# Output of a DFT surrogate for possibly hypothetical materials

When amorphous Al0.6Y0.4O0.91N0.39 on GaAs is calculated with ML-r²SCAN with hybrid band edges (remark: a learned potential made the glass; this method failed a lab check), the conduction band offset ΔE$_{c}$ (positive if lower in GaAs) is 1.7 eV.
When InAlAs$_{2}$ covered by a-Lu$_{2}$O$_{3}$ is calculated with ML-r²SCAN with hybrid band edges (remark: a learned potential made the glass; this method failed a lab check), the conduction band offset ΔE$_{c}$ (positive if lower in InAlAs$_{2}$) is 1.6 eV.
We ran ML-r²SCAN with hybrid band edges on amorphous BLaO3 on Ge7Sn (remark: a learned potential made the glass; this method failed a lab check) and found that its conduction band offset ΔE$_{c}$ (positive if lower in Ge$_{7}$Sn) is 3.8 eV.
We ran ML-r²SCAN with hybrid band edges on GaSb covered by a-B$_{0.9}$Al$_{0.1}$O$_{1.5}$ (remark: a learned potential made the glass; this method failed a lab check) and found that its conduction band offset ΔE$_{c}$ (positive if lower in GaSb) is 4.2 eV.
We ran ML-r²SCAN with hybrid band edges on amorphous Zr0.6Al0.4O1.1N0.47 on 4H-SiC (remark: a learned potential made the glass; this method failed a lab check) and found that its conduction band offset ΔE$_{c}$ (positive if lower in 4H-SiC) is 0.0 eV.
We ran ML-r²SCAN with hybrid band edges on 4H-SiC covered by a-La$_{0.7}$In$_{0.3}$O$_{1.29}$N$_{0.14}$ (remark: a learned potential made the glass; this method failed a lab check) and found that its conduction band offset ΔE$_{c}$ (positive if lower in 4H-SiC) is -0.7 eV.
When InGaAs$_{2}$ covered by a-SrO is calculated with ML-r²SCAN with hybrid band edges (remark: a learned potential made the glass; this method failed a lab check), the conduction band offset ΔE$_{c}$ (positive if lower in InGaAs$_{2}$) is 1.8 eV.
We ran ML-r²SCAN with hybrid band edges on amorphous Hf0.8Nb0.2O1.8N0.2 on monolayer MoS2 (remark: a learned potential made the glass; this method failed a lab check) and found that its conduction band offset ΔE$_{c}$ (positive if lower in MoS$_{2}$) is 1.4 eV.
When amorphous Hf0.9Al0.1O1.19N0.51 on InP is calculated with ML-r²SCAN with hybrid band edges (remark: a learned potential made the glass; this method failed a lab check), the conduction band offset ΔE$_{c}$ (positive if lower in InP) is 2.0 eV.
When GaAs covered by a-Si$_{0.6}$Ti$_{0.4}$O$_{1.71}$N$_{0.19}$ is calculated with ML-r²SCAN with hybrid band edges (remark: a learned potential made the glass; this method failed a lab check), the conduction band offset ΔE$_{c}$ (positive if lower in GaAs) is 1.6 eV.
We ran ML-r²SCAN with hybrid band edges on amorphous Ca0.9Hf0.1O1.1 on GaN (remark: a learned potential made the glass; this method failed a lab check) and found that its conduction band offset ΔE$_{c}$ (positive if lower in GaN) is 1.2 eV.
When GaN covered by a-Tm$_{0.7}$La$_{0.3}$O$_{1.5}$ is calculated with ML-r²SCAN with hybrid band edges (remark: a learned potential made the glass; this method failed a lab check; 4f levels left out), the conduction band offset ΔE$_{c}$ (positive if lower in GaN) is 1.6 eV.
We ran ML-r²SCAN with hybrid band edges on GaN covered by a-Ba$_{0.9}$B$_{0.1}$N$_{1.1}$ (remark: a learned potential made the glass; this method failed a lab check) and found that its conduction band offset ΔE$_{c}$ (positive if lower in GaN) is 0.2 eV.
We ran ML-r²SCAN with hybrid band edges on amorphous Be0.9Ba0.1O0.86Zr0.1 on 4H-SiC (remark: a learned potential made the glass; this method failed a lab check) and found that its conduction band offset ΔE$_{c}$ (positive if lower in 4H-SiC) is 1.3 eV.
We ran ML-r²SCAN with hybrid band edges on amorphous SiS2 on SiGe (remark: a learned potential made the glass; this method failed a lab check) and found that its conduction band offset ΔE$_{c}$ (positive if lower in SiGe) is 2.2 eV.
We ran ML-r²SCAN with hybrid band edges on GaN covered by a-Zn$_{0.7}$La$_{0.3}$O$_{0.84}$N$_{0.21}$ (remark: a learned potential made the glass; this method failed a lab check) and found that its conduction band offset ΔE$_{c}$ (positive if lower in GaN) is 0.0 eV.
We ran ML-r²SCAN with hybrid band edges on 1L-WSe$_{2}$ covered by a-Zr$_{0.6}$Ge$_{0.4}$O$_{2}$ (remark: a learned potential made the glass; this method failed a lab check) and found that its conduction band offset ΔE$_{c}$ (positive if lower in WSe$_{2}$) is 0.8 eV.
We ran ML-r²SCAN with hybrid band edges on 4H-SiC covered by a-Hf$_{2}$Sm$_{2}$O$_{7}$ (remark: a learned potential made the glass; this method failed a lab check; 4f levels left out) and found that its conduction band offset ΔE$_{c}$ (positive if lower in 4H-SiC) is 0.4 eV.
We ran ML-r²SCAN with hybrid band edges on 4H-SiC covered by a-AlO$_{1.29}$N$_{0.14}$ (remark: a learned potential made the glass; this method failed a lab check) and found that its conduction band offset ΔE$_{c}$ (positive if lower in 4H-SiC) is 0.8 eV.
When 4H-SiC covered by a-TiSiO$_{4}$ is calculated with ML-r²SCAN with hybrid band edges (remark: a learned potential made the glass; this method failed a lab check), the conduction band offset ΔE$_{c}$ (positive if lower in 4H-SiC) is 0.7 eV.
We ran ML-r²SCAN with hybrid band edges on 1L-WS$_{2}$ covered by a-Si$_{0.7}$Sr$_{0.3}$O$_{1.7}$ (remark: a learned potential made the glass; this method failed a lab check) and found that its conduction band offset ΔE$_{c}$ (positive if lower in WS$_{2}$) is 2.7 eV.
We ran ML-r²SCAN with hybrid band edges on 1L-MoTe$_{2}$ covered by a-Ta$_{0.7}$Sr$_{0.3}$O$_{1.25}$N$_{0.53}$ (remark: a learned potential made the glass; this method failed a lab check) and found that its conduction band offset ΔE$_{c}$ (positive if lower in MoTe$_{2}$) is 1.3 eV.
When 4H-SiC covered by a-Si$_{0.8}$Sm$_{0.2}$N$_{1.27}$ is calculated with ML-r²SCAN with hybrid band edges (remark: a learned potential made the glass; this method failed a lab check; 4f levels left out), the conduction band offset ΔE$_{c}$ (positive if lower in 4H-SiC) is 1.0 eV.
We ran ML-r²SCAN with hybrid band edges on 1L-MoTe$_{2}$ covered by a-Ti$_{0.7}$Sc$_{0.3}$O$_{1.85}$ (remark: a learned potential made the glass; this method failed a lab check) and found that its conduction band offset ΔE$_{c}$ (positive if lower in MoTe$_{2}$) is 0.3 eV.
When GaN covered by a-Al$_{0.6}$Ti$_{0.4}$Se$_{1.7}$ is calculated with ML-r²SCAN with hybrid band edges (remark: a learned potential made the glass; this method failed a lab check), the conduction band offset ΔE$_{c}$ (positive if lower in GaN) is 1.0 eV.
When 4H-SiC covered by a-Sn$_{0.8}$Ta$_{0.2}$O$_{2.1}$ is calculated with ML-r²SCAN with hybrid band edges (remark: a learned potential made the glass; this method failed a lab check), the conduction band offset ΔE$_{c}$ (positive if lower in 4H-SiC) is -1.4 eV.
We ran ML-r²SCAN with hybrid band edges on 1L-MoSe$_{2}$ covered by a-AlSmO$_{3}$ (remark: a learned potential made the glass; this method failed a lab check; 4f levels left out) and found that its conduction band offset ΔE$_{c}$ (positive if lower in MoSe$_{2}$) is 2.7 eV.
When SiGe covered by a-Al$_{0.7}$Ta$_{0.3}$O$_{1.54}$N$_{0.17}$ is calculated with ML-r²SCAN with hybrid band edges (remark: a learned potential made the glass; this method failed a lab check), the conduction band offset ΔE$_{c}$ (positive if lower in SiGe) is 1.4 eV.
We ran ML-r²SCAN with hybrid band edges on amorphous Ta0.8B0.2O2.3 on GaN (remark: a learned potential made the glass; this method failed a lab check) and found that its conduction band offset ΔE$_{c}$ (positive if lower in GaN) is 1.3 eV.
When amorphous La0.8Al0.2O1.5 on monolayer MoS2 is calculated with ML-r²SCAN with hybrid band edges (remark: a learned potential made the glass; this method failed a lab check), the conduction band offset ΔE$_{c}$ (positive if lower in MoS$_{2}$) is 3.7 eV.
We ran ML-r²SCAN with hybrid band edges on 3C-SiC covered by a-Hf$_{0.9}$Ti$_{0.1}$O$_{2}$ (remark: a learned potential made the glass; this method failed a lab check) and found that its conduction band offset ΔE$_{c}$ (positive if lower in 3C-SiC) is 2.0 eV.
When 4H-SiC covered by a-Sr$_{0.6}$Si$_{0.4}$O$_{1.02}$N$_{0.25}$ is calculated with ML-r²SCAN with hybrid band edges (remark: a learned potential made the glass; this method failed a lab check), the conduction band offset ΔE$_{c}$ (positive if lower in 4H-SiC) is 0.7 eV.